Rough figures, taken from calculations and perturbed at random

formula	symmetry	case	theory	result
4H-SiC	P6₃mc	phosphorus-beryllium pair (P_Si–Be_Si)	approximate DFT-HSE06	E_b for Be_Si[-2] + P_Si[+1] ⇌ (Be_Si-P_Si)[-1] (energy cost of separating the pair) 0.86 eV
β-Si₃N₄	P6₃/m	hydrogen-phosphorus pair (Hᵢ–P_Si)	approximate DFT-HSE06	E_b for P_Si[+1] + Hᵢ[+1] ⇌ (P_Si-Hᵢ)[+2] (energy cost of separating the pair) -0.74 eV